YPaSe4 (yttrium protactinium selenide) [R-3m] was studied in ML-r²SCANh, where its electronic permittivity equals 8.5.
Within ML-r2SCAN meta-GGA, CaCu8Sb4 [I4/m] is found to have a shear modulus of 21.7 GPa.
Within ML-r2SCAN meta-GGA, amorphous SiO2/HfO2 with an oxide layer of 75% Yb and 25% Zr (remark: a learned potential made the glass; this method failed a lab check; the HfO2 is largely crystalline) is found to have a threshold shift of -0.199 V.
the orthorhombic CaSO4(010)/monoclinic LuNbO4(010) interface was studied in ML-r²SCAN+rVV10 with HSE06 band edges, where its valence offset (film less substrate) equals -0.21 eV.
Within ML-r²SCAN+rVV10, a bilayer of CoSe4I (remark: this method failed a lab check) is found to have a work of separation of 0.312 J/m².
Within ML-r2SCAN meta-GGA, BiSb7Br4O10 [P-1] (calculated at 300 K) is found to have an isotopically pure lattice thermal conductivity of 0.83 W/(m K).
Within an ML model of a dielectric-dependent hybrid with spin–orbit coupling, KSbO3/La0.5Y0.5Al0.75Lu0.25O3 on NdScO3(001) (remark: this method failed a lab check) is found to have a hole barrier from the first layer into the second of -0.48 eV.
a crystalline W3Nb/a-ZrO2 stack was studied in ML-r2SCAN meta-GGA (remark: a learned potential made the glass), where its unrelaxed work of separation equals 3.30 J/m².
amorphous Ga0.5Si0.5N1.17 on 4H-SiC was studied in ML-r²SCAN with hybrid band edges (remark: a learned potential made the glass; this method failed a lab check), where its electron barrier equals 0.30 eV.
amorphous Zn85In12Si3 oxide was studied in ML-r²SCAN+rVV10 (remark: a learned potential made the glass), where its density equals 5.64 g/cm³.
Within ML-r2SCAN meta-GGA, Ti in Au at 850 K is found to have a free energy of segregation to grain boundaries of -0.12 eV.
Sr5N2Se2 [P-1] was studied in ML-HSE06 hybrid DFT, where its electronic permittivity equals 5.13.
Sr2RhO3 [Immm] was studied in ML-r2SCAN meta-GGA, where its bulk modulus equals 120 GPa.
Within ML-r²SCAN+rVV10 with HSE06 band edges, the cubic AgCl(100)/cubic Cu3NbS4(100) interface is found to have a valence offset (film less substrate) of 0.01 eV.
MgGeIO6 [P-31c] was studied in ML-r2SCAN meta-GGA, where its predicted band gap equals 0.00 eV.
N on S's site in CS2 [I41/acd] was studied in ML-r²SCAN+rVV10 with HSE06 band edges (remark: further charges may be stable), where its transition level above valence band (0/-1) equals 1.37 eV.